Q: What does ML-HSE06 with spin–orbit coupling give for In0.625Ga0.375As/In0.875Ga0.125As0.875Sb0.125 on GaSb(110) (remark: this method failed a lab check)?
A: The CBO (In0.875Ga0.125As0.875Sb0.125 − In0.625Ga0.375As) is 0.12 eV.

Task: estimate the ML-HSE06 with spin–orbit coupling result for GaAs/Si0.96875Ge0.03125 on GaAs(110) (remark: this method failed a lab check).
Answer: CBO (Si0.96875Ge0.03125 − GaAs) -0.40 eV

Q: What does ML-HSE06 with spin–orbit coupling give for an AlSb0.6875As0.3125/GaSb0.5As0.5 heterostructure (substrate: In0.125Ga0.875As(001)) (remark: this method failed a lab check)?
A: The CBO (GaAs0.5Sb0.5 − AlAs0.3125Sb0.6875) is 0.10 eV.

Q: What does ML-HSE06 with spin–orbit coupling give for an In0.625Ga0.375As0.75Sb0.25/Ga0.875Al0.125Sb heterostructure (substrate: InAs(001)) (remark: this method failed a lab check)?
A: The CBO (Al0.125Ga0.875Sb − In0.625Ga0.375As0.75Sb0.25) is 0.86 eV.

Task: estimate the ML-HSE06 with spin–orbit coupling result for a Cd0.8125Zn0.1875Se/GaP0.75As0.25 heterostructure (substrate: GaP(110)) (remark: this method failed a lab check).
Answer: CBO (GaAs0.25P0.75 − Zn0.1875Cd0.8125Se) 0.97 eV

Task: estimate the ML-HSE06 with spin–orbit coupling result for ZnSe/In0.1875Al0.0625Ga0.75As0.5P0.5 on GaAs(110) (remark: this method failed a lab check).
Answer: CBO (In0.1875Al0.0625Ga0.75As0.5P0.5 − ZnSe) 0.06 eV

Task: estimate the ML-HSE06 with spin–orbit coupling result for an In0.375Al0.625As0.6875Sb0.3125/AlSb0.375As0.625 heterostructure (substrate: InAs0.25P0.75(110)) (remark: this method failed a lab check).
Answer: CBO (AlAs0.625Sb0.375 − In0.375Al0.625As0.6875Sb0.3125) 0.15 eV

Task: estimate the ML-HSE06 with spin–orbit coupling result for an In0.5625Ga0.4375As0.0625Sb0.9375/Al0.25In0.75As heterostructure (substrate: InP(001)) (remark: this method failed a lab check).
Answer: CBO (In0.75Al0.25As − In0.5625Ga0.4375As0.0625Sb0.9375) -0.38 eV

Q: What does ML-HSE06 with spin–orbit coupling give for In0.125Ga0.875As0.8125P0.1875/In0.0625Al0.5Ga0.4375As on Si(001) (remark: this method failed a lab check)?
A: The CBO (In0.0625Al0.5Ga0.4375As − In0.125Ga0.875As0.8125P0.1875) is 0.13 eV.

Q: What does ML-HSE06 with spin–orbit coupling give for a GaAs/Al0.75Ga0.25As0.875Sb0.125 heterostructure (substrate: In0.5625Al0.4375P(001)) (remark: this method failed a lab check)?
A: The CBO (Al0.75Ga0.25As0.875Sb0.125 − GaAs) is 0.30 eV.

Q: What does ML-HSE06 with spin–orbit coupling give for In0.3125Al0.6875As0.875Sb0.125/Al0.875Ga0.125As0.5625P0.4375 on GaAs(001) (remark: this method failed a lab check)?
A: The CBO (Al0.875Ga0.125As0.5625P0.4375 − In0.3125Al0.6875As0.875Sb0.125) is -0.21 eV.

Q: What does ML-HSE06 with spin–orbit coupling give for an In0.8125Al0.1875As0.3125P0.6875/InP heterostructure (substrate: InP(110)) (remark: this method failed a lab check)?
A: The CBO (InP − In0.8125Al0.1875As0.3125P0.6875) is -0.09 eV.

Task: estimate the ML-HSE06 with spin–orbit coupling result for an Al0.375In0.625P/Ga0.0625Al0.9375As heterostructure (substrate: GaAs(110)) (remark: this method failed a lab check).
Answer: CBO (Al0.9375Ga0.0625As − In0.625Al0.375P) -0.02 eV

Q: What does ML-HSE06 with spin–orbit coupling give for InP/AlAs0.5625Sb0.4375 on In0.34Al0.66As(110) (remark: this method failed a lab check)?
A: The CBO (AlAs0.5625Sb0.4375 − InP) is 0.38 eV.

Q: What does ML-HSE06 with spin–orbit coupling give for an In0.125Al0.1875Ga0.6875As/Ga0.5625Al0.4375As heterostructure (substrate: GaAs0.875Sb0.125(110)) (remark: this method failed a lab check)?
A: The CBO (Al0.4375Ga0.5625As − In0.125Al0.1875Ga0.6875As) is 0.30 eV.

Q: What does ML-HSE06 with spin–orbit coupling give for an AlAs/In0.5Al0.25Ga0.25As heterostructure (substrate: InP(001)) (remark: this method failed a lab check)?
A: The CBO (In0.5Al0.25Ga0.25As − AlAs) is -0.36 eV.

Q: What does ML-HSE06 with spin–orbit coupling give for an AlP0.8125As0.1875/AlP heterostructure (substrate: InP(001)) (remark: this method failed a lab check)?
A: The CBO (AlP − AlAs0.1875P0.8125) is -0.03 eV.

Task: estimate the ML-HSE06 with spin–orbit coupling result for Al0.0625Ga0.9375Sb/CdS0.375Se0.375Te0.25 on ZnTe(001) (remark: this method failed a lab check).
Answer: CBO (CdS0.375Se0.375Te0.25 − Al0.0625Ga0.9375Sb) -0.62 eV

Task: estimate the ML-HSE06 with spin–orbit coupling result for a Ga0.8125Al0.1875N/Mg0.125Cd0.125Zn0.75O heterostructure (substrate: Cd0.25Zn0.75O(0001)) (remark: this method failed a lab check).
Answer: CBO (Mg0.125Cd0.125Zn0.75O − Al0.1875Ga0.8125N) -0.59 eV

Task: estimate the ML-HSE06 with spin–orbit coupling result for an Al0.8125Ga0.1875As0.875P0.125/CdS heterostructure (substrate: In0.205Ga0.795As(001)) (remark: this method failed a lab check).
Answer: CBO (CdS − Al0.8125Ga0.1875As0.875P0.125) -0.85 eV

Task: estimate the ML-HSE06 with spin–orbit coupling result for an AlSb0.5As0.5/In0.875Ga0.125As0.25P0.75 heterostructure (substrate: InP(001)) (remark: this method failed a lab check).
Answer: CBO (In0.875Ga0.125As0.25P0.75 − AlAs0.5Sb0.5) -0.70 eV

Task: estimate the ML-HSE06 with spin–orbit coupling result for an InP0.625As0.375/In0.4375Al0.5625As0.75Sb0.25 heterostructure (substrate: AlAs0.75P0.25(001)) (remark: this method failed a lab check).
Answer: CBO (In0.4375Al0.5625As0.75Sb0.25 − InAs0.375P0.625) 0.40 eV

Q: What does ML-HSE06 with spin–orbit coupling give for Al0.6875Ga0.3125Sb/In0.125Al0.625Ga0.25As0.1875Sb0.8125 on GaSb(110) (remark: this method failed a lab check)?
A: The CBO (In0.125Al0.625Ga0.25As0.1875Sb0.8125 − Al0.6875Ga0.3125Sb) is -0.09 eV.

Q: What does ML-HSE06 with spin–orbit coupling give for a Ge/Ge0.9375Si0.0625 heterostructure (substrate: Si0.25Ge0.75(110)) (remark: this method failed a lab check)?
A: The CBO (Si0.0625Ge0.9375 − Ge) is 0.00 eV.

Task: estimate the ML-HSE06 with spin–orbit coupling result for a GaSb0.5As0.5/InP heterostructure (substrate: Al0.875Ga0.125Sb(001)) (remark: this method failed a lab check).
Answer: CBO (InP − GaAs0.5Sb0.5) 0.06 eV

Task: estimate the ML-HSE06 with spin–orbit coupling result for an InP0.5625As0.4375/Al0.625In0.375As heterostructure (substrate: Ge(110)) (remark: this method failed a lab check).
Answer: CBO (In0.375Al0.625As − InAs0.4375P0.5625) 0.47 eV

Task: estimate the ML-HSE06 with spin–orbit coupling result for a Hg0.25Zn0.25Mg0.5Se/In0.4375Al0.5625As0.4375P0.5625 heterostructure (substrate: InP(001)) (remark: this method failed a lab check).
Answer: CBO (In0.4375Al0.5625As0.4375P0.5625 − Hg0.25Zn0.25Mg0.5Se) 0.48 eV

Q: What does ML-HSE06 with spin–orbit coupling give for a Cd0.0625Mg0.9375Se0.9375Te0.0625/AlP heterostructure (substrate: InP(001)) (remark: this method failed a lab check)?
A: The CBO (AlP − Cd0.0625Mg0.9375Se0.9375Te0.0625) is -0.56 eV.

Task: estimate the ML-HSE06 with spin–orbit coupling result for an Al0.125Ga0.875As0.375Sb0.625/Ga0.4375In0.5625P heterostructure (substrate: GaAs(001)) (remark: this method failed a lab check).
Answer: CBO (In0.5625Ga0.4375P − Al0.125Ga0.875As0.375Sb0.625) -0.12 eV

Task: estimate the ML-HSE06 with spin–orbit coupling result for an AlP0.3125As0.6875/GaSb0.25As0.75 heterostructure (substrate: ZnS0.125Se0.875(001)) (remark: this method failed a lab check).
Answer: CBO (GaAs0.75Sb0.25 − AlAs0.6875P0.3125) 0.14 eV

Q: What does ML-HSE06 with spin–orbit coupling give for In0.5Ga0.5P/AlAs on Zn0.25Mg0.75S(110) (remark: this method failed a lab check)?
A: The CBO (AlAs − In0.5Ga0.5P) is -0.21 eV.

Q: What does ML-HSE06 with spin–orbit coupling give for a Cd0.5625Hg0.4375S/Al0.125In0.875As heterostructure (substrate: InP(001)) (remark: this method failed a lab check)?
A: The CBO (In0.875Al0.125As − Hg0.4375Cd0.5625S) is 0.33 eV.